Approximate values from a learned model (not simulated directly).

With ML-r2SCAN+rVV10 with HSE06 band edges, we obtain for YAlO3(100) (orthorhombic perovskite type) covered by Pt(001) a Schottky barrier to the conduction band of 4.04 eV.